Machine-learning estimates, not calculations

estimated HSE06 predicts that F at an As site next to Ti at an Al site in zinc-blende AlAs has a neutral-state association energy of 0.86 eV.